A fitted model's guesses for real and hypothetical materials (not simulated directly)

ML-r2SCAN+rVV10 run on C15H8Br4F2O (P-1) finished: hole effective mass = 7.0 mₑ
ML-r²SCAN run on Mo2CH (R-3m), neutral Va_C, C-rich finished: formation enthalpy = 0.38 eV
ML-r2SCAN+rVV10 run on Sc4Pt5Se10 (P4/mmm) finished: modulus of rigidity (G) = 26.2 GPa
ML-r2SCAN with HSE06 band edges run on Ag2HgPoS4 (Cmcm), Ag_Hg (remark: further charges may be stable) finished: (0/-) defect level above the top of the valence band = 0.03 eV
ML-r²SCAN run on amorphous Si43Al34Ti14Y9 oxide (remark: a learned potential made the glass) finished: formation energy per atom = -3.09 eV/atom
ML-r2SCAN+U run on RbCdMoF7 (Cmcm) finished: average electron effective mass = 16.2 mₑ
ML-r2SCAN with HSE06's shift run on amorphous Ta0.42Ge0.31Al0.27O2.075 (remark: a learned potential made the glass; this method failed a lab check) finished: predicted optical band gap (Tauc) = 5.00 eV
ML-r2SCAN+rVV10 run on H28C27N4O5F6(112) slab (P4bm) finished: IP = 5.75 eV
ML-r2SCAN+rVV10 run on Ba(110) on YPO4(100) (zircon structure) (remark: this method failed a lab check) finished: work of separation = 0.81 J/m²
ML-r²SCAN run on La3YNi4 (Pmm2), La/Ni site exchange, charge: 0 finished: swap energy ΔE_swap for two nearby atoms = 2.65 eV
ML-r²SCAN run on Nb2AlB2(010) slab (Cmmm) finished: work function Φ = 4.03 eV
ML-r²SCAN run on amorphous TiBWOxNy (Ti:B:W = 64:24:12, O:N = 28:72) (remark: a learned potential made the glass) finished: low-frequency dielectric constant = 26.1
ML-HSE run on LiBC4N4 (P-43m), Va_N (remark: further charges may be stable) finished: (0/-) defect level above the top of the valence band = 5.53 eV
ML-r2SCAN+rVV10 with HSE06 band edges run on Mg(0001) on Si2N2O(110) (sinoite structure) finished: n-SBH = 3.43 eV
ML-r2SCAN+rVV10 run on CaHg2Se2S (Cmc21) finished: K_0 = 45.6 GPa
ML-HSE run on Eu6ReS6O6 (R-3) finished: predicted band gap = 0.00 eV